entry: Sb₁.₉₇Ce₀.₀₃O₃ | ML-estimated ionization energy | 5.5 electron volts